Formula	Symmetry	Case	Theory	Remark	Transition level above valence band (+1/0) [eV]
LiSbF6	R-3	substitutional tellurium on the antimony site (Te_Sb)	ML-HSE06	further charges may be stable	4.83